| Crystal | Space group | Case | Functional | Result |
|---|---|---|---|---|
| AsMn₂N₇Sr₈ (110) | P4bm | - | ML-RPBE | E_ads(H) from RPBE -0.89 eV |
| KN₃Si₃ (010) | Pbam | - | ML-r²SCAN | H₂O adsorption energy (r2SCAN) -0.82 eV |
| Cu₃O₄P (0001) | P3̄m1 | - | an ML model of the study of adsorption in HSE06 (starting from r2SCAN's structures) | E_ads(H) from HSE06 1.10 eV |
| W2H3 | P-1 | (01-1) surface | ML-RPBE | E_ads(Cl) from RPBE -0.97 eV |
| ZrHgCd | Pnma | (001) surface | ML-RPBE | E_ads(C) from RPBE 3.36 eV |
| CoPt₇ (110) | Im3̄m | - | ML-RPBE | E_ads(H) from RPBE -0.41 eV |
| B₆Sc₂Ti (101̄0) | P6/mmm | - | ML-RPBE | OH adsorption energy (RPBE) -2.01 eV |
| AsCTh₂ (110) | Fd3̄m | - | ML-r²SCAN | H₂O adsorption energy (r2SCAN) -0.93 eV |